Learned estimates of DFT results for possibly hypothetical materials (not first-principles results).

formula & symmetry & case & functional & result \\
\hline
As₃Te & Cmcm & - & ML-r2SCAN & free-carrier plasma frequency 6.80 eV \\
TiTa2V2Ni14Te & I4mm & (001) surface & ML-RPBE & adsorption energy of atomic oxygen at the GGA-RPBE level 1.32 eV \\